Machine-learning estimates, not calculations

Crystal & Method & Remark & Work of separation (WoS) [J/m²] \\
\hline
CoSn2(100) (I4/mcm) on a Ca(110) (Fm-3m) substrate & ML-estimated r²SCAN+rVV10 & - & 2.18 \\
LuIr2(100) (Fd-3m) on a PdAs2(100) (Pa-3) substrate & ML-estimated r²SCAN+rVV10 & - & 2.9 \\
FeNi3(110) (Pm-3m) on a CsBr(110) (Pm-3m) substrate & ML-estimated r²SCAN+rVV10 & this method failed a lab check: work of separation & 0.59 \\
P4/mmm TaRu(111) on R-3m KErS2(10-14) & ML-estimated r²SCAN+rVV10 & this method failed a lab check: work of separation & 1.68 \\
P63/mmc PtSb(10-10) on I4/mcm Cr5B3(101) & ML-estimated r²SCAN+rVV10 & - & 2.91 \\
P4/mmm NbIr(100) on P4/mmm TaRu(101) & ML-estimated r²SCAN+rVV10 & - & 5.1 \\
Pm-3m LaPb3(111) on Fm-3m Na2S(111) & ML-estimated r²SCAN+rVV10 & this method failed a lab check: work of separation & 0.35 \\
Ti3AlC(100) (Pm-3m) on an AlAs(110) (F-43m) substrate & ML-estimated r²SCAN+rVV10 & this method failed a lab check: work of separation & 1.85 \\